The following values are all machine-learning estimates of the named functional's results, rather than calculations or measurements. Some random noise has been added.

Method: ML-predicted r2SCAN; property: bulk-to-interface segregation energy; structure: interstitial Na where amorphous Al0.7Ca0.3O1.35 meets SiGe3(001) (remark: an idealized interface; a learned potential made the glass); value: -2.3 eV.
At the ML-predicted r2SCAN level, the segregation energy for P occupying one Si site at the plane of contact between amorphous Hf2La2O7 and Si(001) (remark: an idealized interface; a learned potential made the glass) is -0.71 eV.
Next is interstitial N at the boundary between Si(111) and a film of Lu (remark: an idealized interface), where ML-predicted r2SCAN puts the energy of segregation (dopant at the optimal interface site minus dopant in the semiconductor) at about -2.2 eV.
Note that the ML-predicted r2SCAN segregation energy (best interface site versus semiconductor bulk, negative values favour pile-up) for an interstitial Ru atom located at the Si(110)/Ni3Ge boundary (remark: an idealized interface) is -2.16 eV.
The segregation energy per atom (most stable interface position minus a position inside the semiconductor) obtained with ML-predicted r2SCAN for the As-on-Si substitution at the interface that Si(001) forms with amorphous Zr0.9Y0.1O1.95 (remark: an idealized interface; a learned potential made the glass) is -0.4 eV.
At the ML-predicted r2SCAN level, the segregation energy per atom (most stable interface position minus a position inside the semiconductor) for Fe at an interstitial site at the junction of ZrSi (FeB type) and Ge(111) (remark: an idealized interface) is -3.11 eV.
Applied to the Sb_Si substitutional defect at the interface of Tl on Si(001) (remark: an idealized interface), ML-predicted r2SCAN gives the segregation energy per atom (most stable interface position minus a position inside the semiconductor) as about -1.5 eV.
Note that the ML-predicted r2SCAN best-site segregation energy for the Co (hcp)/SiGe(110) interface with the Mo_i defect (remark: an idealized interface) is -2.54 eV.
